# Approximate values from a learned model for real and hypothetical materials (not first-principles results)

[ML-r2SCAN meta-GGA] a-SiO2/(Lu,Ce)Ox/a-HfO2 (Lu:Ce = 50:50 in the interlayer) (remark: a learned potential made the glass; this method failed a lab check; the HfO2 is largely crystalline): threshold shift = -0.371 V
[ML-r2SCAN+rVV10] Tm2(P2O4)3·6H2O (P-1): bulk modulus = 34.8 GPa